Approximate values from a learned model for possibly hypothetical materials (not simulated directly).

[ML-r2SCAN+rVV10] ZnIn2Te4 homobilayer (remark: this method failed a lab check): separation work = 0.282 J/m²
[ML-r2SCAN+rVV10] NbTeS homobilayer (remark: this method failed a lab check): separation work = 0.378 J/m²
[ML-r2SCAN+rVV10] BiTe2O5(OH) homobilayer (remark: this method failed a lab check): separation work = 0.411 J/m²
[ML-r2SCAN+rVV10] TaMn2S2 homobilayer (remark: this method failed a lab check): separation work = 0.385 J/m²
[ML-r2SCAN+rVV10] PdCoTeO6 homobilayer (remark: this method failed a lab check): separation work = 0.447 J/m²
[ML-r2SCAN+rVV10] ZrCl2 homobilayer (remark: this method failed a lab check): separation work = 0.251 J/m²
[ML-r2SCAN+rVV10] Pt2RbS3 homobilayer (remark: this method failed a lab check): separation work = 0.385 J/m²
[ML-r2SCAN+rVV10] PbBi2Se4 homobilayer (remark: this method failed a lab check): separation work = 0.294 J/m²
[ML-r2SCAN+rVV10] LuBiSe3 homobilayer (remark: this method failed a lab check): separation work = 0.282 J/m²
[ML-r2SCAN+rVV10] SnBi2S4 homobilayer (remark: this method failed a lab check): separation work = 0.280 J/m²
[ML-r2SCAN+rVV10] Ni2AsTe2 homobilayer (remark: this method failed a lab check): separation work = 0.379 J/m²
[ML-r2SCAN+rVV10] bilayer RhOCl (remark: this method failed a lab check): separation work = 0.265 J/m²
[ML-r2SCAN+rVV10] SbS2 homobilayer (remark: this method failed a lab check): separation work = 0.318 J/m²
[ML-r2SCAN+rVV10] ThNBr homobilayer (remark: this method failed a lab check): separation work = 0.368 J/m²
[ML-r2SCAN+rVV10] MoCrSO6 homobilayer (remark: this method failed a lab check): separation work = 0.425 J/m²
[ML-r2SCAN+rVV10] Sr2Sc2Se5 homobilayer (remark: this method failed a lab check): separation work = 0.315 J/m²
[ML-r2SCAN+rVV10] Al2Se5 homobilayer (remark: this method failed a lab check): separation work = 0.269 J/m²
[ML-r2SCAN+rVV10] TcTe3 homobilayer (remark: this method failed a lab check): separation work = 0.397 J/m²
[ML-r2SCAN+rVV10] bilayer AsSe2 (remark: this method failed a lab check): separation work = 0.303 J/m²
[ML-r2SCAN+rVV10] BiTe3 homobilayer (remark: this method failed a lab check): separation work = 0.373 J/m²
[ML-r2SCAN+rVV10] bilayer BiAsS4 (remark: this method failed a lab check): separation work = 0.248 J/m²
[ML-r2SCAN+rVV10] bilayer Zr2GeAsSe2 (remark: this method failed a lab check): separation work = 0.425 J/m²
[ML-r2SCAN+rVV10] bilayer FeI2 (remark: this method failed a lab check): separation work = 0.216 J/m²
[ML-r2SCAN+rVV10] Mn2AgS4 homobilayer (remark: this method failed a lab check): separation work = 0.445 J/m²